Machine-learning estimates, not calculations

| Crystal | Space group | Case | Theory | Remark | Result |
|---|---|---|---|---|---|
| crystalline InGaZnO4, with Ga and Zn ordered in rows | - | Fe_In-V_In complex | ML-HSE06 | shallow levels aren't counted | -2/-3 level relative to the VBM 1.74 eV |
| SiC | P63mc | C-site Sr with an adjacent C vacancy in charge state +2, 4H | ML-predicted r2SCAN | - | kinetic barrier to long-range diffusion 4.9 eV |
| zinc-blende ZnS | F-43m | B on Zn's site next to a vacancy of S | estimated HSE06 | shallow levels aren't counted | +1/0 level, VBM-referenced 2.4 eV |
| polar orthorhombic HfO2 | Pca21 | one Mn atom in place of a host Hf atom adjacent to the Sc_Hf substitutional defect | surrogate HSE06 | shallow levels aren't counted | E(+2/+1) − E_VBM 0.61 eV |
| alpha-quartz GeO2 | P3121 | W on Ge's site next to interstitial vanadium (V, which isn't a vacancy) | estimated HSE | - | binding energy for neutral pair from neutral constituents (energy released on pairing) 1.18 eV |
| α-Ge | - | single Mg atom replacing Ge with S substituting for Ge as its nearest neighbour | ML-HSE06 | - | binding energy when E_F lies at the valence band's top 1.97 eV |
| zinc-blende GaAs | - | interstitial K atom and the N_i defect on neighbouring sites | ML-estimated HSE06 | - | binding energy (Fermi level at mid-gap) 0.76 eV |
| beta-Si3N4 | P63/m | Y on Si's site next to interstitial H | surrogate HSE06 | - | charge-conserving binding energy for Y_Si(0) + H_i(+1) → Y_Si–H_i(+1) 0.77 eV |
| wurtzite GaN | P63mc | empty Ga lattice site next to the Cl_N substitutional defect | ML-HSE06 | - | charge-conserving binding energy for Cl_N(+2) + v_Ga(-3) → Cl_N–v_Ga(-1) 4.7 eV |
| Hf0.5Zr0.5O2 in hafnia's polar orthorhombic form, with Hf and Zr in alternate (001) planes | - | one P atom in place of a host O atom and Sc occupying one Zr site on neighbouring sites | ML-HSE06 | - | fixed-charge binding energy for P_O(+5) + Sc_Zr(-1) → P_O–Sc_Zr(+4) 1.51 eV |
| bulk 2H-MoS2 | - | Li on the Mo sublattice as a nearest neighbour of the Y_Mo substitutional defect | estimated HSE06 | - | binding energy (Fermi level at the valence band's top) 1.25 eV |
| CaF2 | Fm-3m | B_Ca-Na_i pair | estimated HSE06 | - | binding energy (positive if they attract) (B_Ca(-2) + Na_i(0) → B_Ca–Na_i(-2)) 2.25 eV |
| bixbyite In2O3 | Ia-3 | P replacing an In atom paired with Te on the O site | ML-predicted HSE06 | shallow levels aren't counted | position of the +4/+2 level above the VBM 0.88 eV |
| tetragonal SrTiO3 | - | nearest-neighbour configuration of a single Re atom replacing Ti and the Mg-on-Ti substitution | ML-predicted HSE06 | - | binding energy (attraction positive) for Mg_Ti(-2) + Re_Ti(+3) → Mg_Ti–Re_Ti(+1) 0.34 eV |
| β-Ga2O3 | C2/m | Li_Ga-O_i complex | ML-estimated HSE06 | - | binding energy of the complex formed via Li_Ga(-1) + O_i(+1) → Li_Ga–O_i(0) 1.99 eV |
| C | Fd-3m | substitutional Te on the C site and Ni at an interstitial site on neighbouring sites | surrogate HSE06 | - | binding energy (positive if they attract) (Te_C(+1) + Ni_i(0) → Te_C–Ni_i(+1)) 2.01 eV |
| zinc-blende ZnSe | - | C atom occupying a Zn site paired with a Nb_Zn substitution | estimated HSE06 | shallow levels aren't counted | transition level above valence band (+1/0) 1.79 eV |
| theta-Al2O3 | - | substitutional Mg on the Al site adjacent to one Co atom in an interstitial position | estimated HSE06 | - | fixed-charge binding energy (q = -1) 0.35 eV |
| zinc-blende InP | F-43m | nearest-neighbor pair of gallium replacing a phosphorus atom and cadmium at an indium site | ML-predicted HSE06 | - | energy gain upon Cd_In(-1) + Ga_P(+4) → Cd_In–Ga_P(+3) 1.82 eV |
| fluorite-type NiSi2 | - | interstitial F | estimated r2SCAN | - | hopping barrier for long-range diffusion 0.7 eV |
| MgO | Fm-3m | complex of arsenic substituting for magnesium and sodium substituting for magnesium | ML-HSE06 | - | pair binding energy (As_Mg(+1) + Na_Mg(-1) → As_Mg–Na_Mg(0)) 0.58 eV |
| rutile SnO2 | - | C on Sn moving with a neighbouring V_Sn carrying total charge -4 | estimated HSE06 | - | migration energy 2.38 eV |
| diamond cubic Si | Fd-3m | single H interstitial directly beside a single Na interstitial | ML-predicted HSE06 | - | binding energy (positive if they attract) (Fermi level at the conduction band's bottom) 1 eV |
| wurtzite ZnO | P63mc | F interstitial in the first coordination shell of Re at a site normally held by Zn | estimated HSE06 | shallow levels aren't counted | E(+1/0) − E_VBM 2.4 eV |
| LaAlO3 | R-3c | interstitial Sb atoms in the +5 charge state, rhombohedral | surrogate r2SCAN | - | migration barrier 2.83 eV |
| cubic BAs | F-43m | Y_B substitutional defect immediately neighbouring the Ni_i defect | ML-estimated HSE06 | - | binding energy (Fermi level at mid-gap) 0.16 eV |
| monoclinic ZrO2 | - | substitutional carbon on the zirconium sublattice paired with phosphorus on the oxygen site | surrogate HSE06 | shallow levels aren't counted | E(-3/-5) − E_VBM 5.19 eV |
| LiTaO3 | R3c | vanadium migration by the interstitial mechanism, rhombohedral, charge +2 | estimated HSE06 | - | migration barrier 2.11 eV |
| α-quartz SiO2 | - | Be interstitial with Sb substituting for Si as its nearest neighbour | estimated HSE06 | - | pair binding energy at total charge +3 -1.9 eV |